Estimated by a model fitted to DFT

surrogate HSE06 gives the hydrogen interstitial neighboring the hydrogen interstitial in cubic yttrium(III) oxide (remark: shallow levels aren't counted) a (+2/0) charge transition level above the VBM of 2.93 eV.
surrogate HSE06 predicts that selenium at the oxygen position neighboring the hydrogen interstitial in rutile (titania) (remark: shallow levels aren't counted) has a (+3/+1) charge transition level above the VBM of 1.2 eV.
ML-HSE06 predicts that Mg on Ga's site next to Se on O's site in InGaZnO4 in P2/m (an ordered alloy) (remark: shallow levels aren't counted) has a (+3/+1) charge transition level above the VBM of 0.81 eV.
ML-HSE06 predicts that scandium at the zirconium position neighboring tin at the zirconium position in baddeleyite (zirconium oxide) (remark: shallow levels aren't counted) has a (+1/0) charge transition level above the VBM of 0.39 eV.
estimated HSE06 predicts that bromine at the nitrogen position neighboring manganese at the gallium position in wurtzite gallium(III) nitride in P6_3mc (remark: shallow levels aren't counted) has a (+2/+1) charge transition level above the VBM of 0.76 eV.
estimated HSE06 gives oxygen on the magnesium site neighboring tin at the magnesium position in rock salt magnesia (remark: shallow levels aren't counted) a (0/-1) charge transition level above the VBM of 4.64 eV.
surrogate HSE06 predicts that the chlorine interstitial neighboring the copper interstitial in diamond (carbon) (remark: shallow levels aren't counted) has a (+2/+1) charge transition level above the VBM of 1.25 eV.
ML-HSE06 gives chlorine at the nitrogen position neighboring a vacancy on the boron sublattice in cubic boron nitride (remark: shallow levels aren't counted) a (0/-1) charge transition level above the VBM of 3.36 eV.
estimated HSE06 predicts that titanium at the carbon position neighboring the chlorine interstitial in 4H-silicon carbide in P6_3mc (remark: shallow levels aren't counted) has a (+1/-1) charge transition level above the VBM of 2.45 eV.
ML-estimated HSE06 gives gallium at the nitrogen position neighboring magnesium at the aluminum position in wurtzite aluminum nitride (remark: shallow levels aren't counted) a (+1/0) charge transition level above the VBM of 2.21 eV.
surrogate HSE06 gives gallium at the tellurium position neighboring scandium at the zinc position in sphalerite zinc telluride (remark: shallow levels aren't counted) a (+1/0) charge transition level above the VBM of 0.2 eV.
ML-estimated HSE06 gives germanium on a lattice site neighboring platinum on a lattice site in diamond cubic silicon in Fd-3m (remark: shallow levels aren't counted) a (0/-1) charge transition level above the VBM of 0.93 eV.
ML-HSE06 gives arsenic at the hafnium position neighboring silicon at the hafnium position in polar orthorhombic hafnium dioxide in Pca2_1 (remark: shallow levels aren't counted) a (+2/+1) charge transition level above the VBM of 0.78 eV.
ML-estimated HSE06 predicts that aluminum at the zirconium position neighboring lithium at the hafnium position in ordered Hf0.5Zr0.5O2 in Pc (ordered arrangement of the alloy atoms) (remark: shallow levels aren't counted) has a (-1/-2) charge transition level above the VBM of 1.47 eV.
ML-HSE06 gives C on O's site next to N on O's site in HfSiO4 in I41/amd (remark: shallow levels aren't counted) a (+3/+2) charge transition level above the VBM of 2.91 eV.
estimated HSE06 predicts that I on O's site next to Zr on In's site in bixbyite In2O3 in Ia-3 (remark: shallow levels aren't counted) has a (+4/+2) charge transition level above the VBM of 0.29 eV.
surrogate HSE06 gives gallium at the boron position neighboring sodium at the boron position in c-boron arsenide (remark: shallow levels aren't counted) a (0/-1) charge transition level above the VBM of 0.8 eV.
surrogate HSE06 predicts that Cl on O's site next to W on Si's site in Si2N2O in Cmc21 (remark: shallow levels aren't counted) has a (+3/+2) charge transition level above the VBM of 1.41 eV.
ML-estimated HSE06 predicts that the carbon interstitial neighboring the lithium interstitial in α-beryllia (remark: shallow levels aren't counted) has a (-1/-3) charge transition level above the VBM of 9.37 eV.
surrogate HSE06 gives boron at the aluminum position neighboring tin at the aluminum position in theta-aluminium oxide (remark: shallow levels aren't counted) a (+1/-1) charge transition level above the VBM of 4.9 eV.
ML-HSE06 predicts that niobium at the silicon position neighboring yttrium at the zirconium position in zircon (ZrSiO4) (remark: shallow levels aren't counted) has a (-1/-2) charge transition level above the VBM of 5.82 eV.
ML-estimated HSE06 gives N on O's site next to interstitial Li in hexagonal La2O3 in P-3m1 (remark: shallow levels aren't counted) a (+1/0) charge transition level above the VBM of 2.02 eV.
ML-predicted HSE06 gives Te on Ge's site next to a vacancy of Ge in diamond-cubic Ge in Fd-3m (remark: shallow levels aren't counted) a (0/-1) charge transition level above the VBM of 0.23 eV.
surrogate HSE06 predicts that a vacancy of Si next to interstitial Be in zinc-blende SiGe in F-43m (an ordered alloy) (remark: shallow levels aren't counted) has a (+1/0) charge transition level above the VBM of 0.13 eV.